Estimated by a model fitted to DFT

Si (Fd-3m), vacancy-mediated Cr diffusion, diamond-cubic, on Si's site, paired with a vacancy of Si, charge 0 / ML-predicted HSE06 / hopping barrier for long-range diffusion: 1.6 eV
TiSi2 (Fddd), O migration by the vacancy mechanism, C54, on Si's site, paired with a vacancy of Si / ML-estimated r2SCAN / migration barrier: 1.11 eV
InGaAs2, Mo interstitial in the +1 charge state, ordered zinc-blende / surrogate r2SCAN / energy barrier for diffusion (excluding formation): 0.64 eV
Al2O3 (C2/m), As in interstitial configuration, q = +1, θ-phase / surrogate r2SCAN / rate-limiting migration barrier: 0.4 eV
AlAs (F-43m), interstitial W atom in the +1 charge state, zinc-blende / ML-r2SCAN / hopping barrier for long-range diffusion: 1.49 eV
β-Ga2O3, W_Ga-V_Ga pair carrying total charge 0 / ML-predicted r2SCAN / migration barrier: 2.98 eV
ZrO2 (P21/c), Sn migration by the interstitial mechanism, monoclinic, charge +2 / estimated r2SCAN / diffusion barrier: 2.48 eV
ZnO (P63mc), vacancy-mediated Si diffusion, wurtzite, on O's site, paired with a vacancy of O, charge 0 / surrogate r2SCAN / diffusion barrier: 2.18 eV
SiC (F-43m), Cl migration by the vacancy mechanism, 3C, on Si's site, paired with a vacancy of Si, charge +1 / estimated r2SCAN / hopping barrier for long-range diffusion: 5.37 eV
La2O3, interstitially diffusing Pd in charge state 0, hexagonal / ML-r2SCAN / migration barrier: 0.68 eV
C, As interstitial carrying total charge 0, diamond-cubic / surrogate r2SCAN / kinetic barrier to long-range diffusion: 3.96 eV
GaSb (F-43m), Ta migration by the vacancy mechanism, zinc-blende, on Ga's site, paired with a vacancy of Ga, charge 0 / estimated HSE06 / activation energy for migration: 1.92 eV
ZrSiO4 (I41/amd), C migration by the interstitial mechanism, zircon-type, charge -2 / estimated HSE06 / rate-limiting migration barrier: 1.29 eV
GaP (F-43m), substitutional Hf on the Ga sublattice diffusing with a Ga vacancy in the -2 charge state, zinc-blende / ML-predicted HSE06 / hopping barrier for long-range diffusion: 2.18 eV
CdTe (F-43m), Nb_int^+1, zinc-blende / ML-predicted HSE06 / diffusion barrier: 0.88 eV
zinc-blende ZnTe, interstitial In atoms in the +1 charge state / ML-estimated r2SCAN / diffusion barrier: 0.97 eV